{"compound": "MgTeS3", "space_group": "R3c", "system": "Va(Te) defect, in the growth regime where the defect forms most readily", "method": "ML-r2SCAN+rVV10 with HSE06 band edges", "remark": "further charges may be stable", "defect formation energy at mid-gap [eV]": 1.11}
{"compound": "amorphous Zr81Al15Ta4 oxide", "method": "ML-r²SCAN", "remark": "a learned potential made the glass", "low-frequency dielectric constant": 21.7}
{"compound": "monoclinic NiWO4", "system": "300 K", "method": "ML-r2SCAN+U", "isotopically pure lattice thermal conductivity [W m⁻¹ K⁻¹]": 9.4}
{"compound": "Cr", "space_group": "Im-3m", "system": "single antimony impurity atom", "method": "ML-r²SCAN", "impurity solution energy relative to its pure element [eV]": 1.21}
{"compound": "Sr4Au7", "space_group": "P4/mmm", "method": "ML-r2SCAN+rVV10", "modulus of rigidity [GPa]": 19.6}
{"compound": "Mg3ZnS4", "space_group": "P-43m", "system": "Al(Mg) defect, in the growth regime where the defect forms most readily", "method": "ML-r2SCAN with HSE06 band edges", "remark": "further charges may be stable", "defect formation energy at mid-gap [eV]": -0.61}
{"compound": "IrSb3", "space_group": "Im-3", "method": "ML-r²SCAN", "direction-averaged coefficient of linear thermal expansion (CLTE) at 300 K [ppm/°C]": 6.9}
{"compound": "ScPt", "space_group": "Fm-3m", "system": "(1 0 0) slab", "method": "ML-r2SCAN+rVV10", "E_surf [J m⁻²]": 1.68}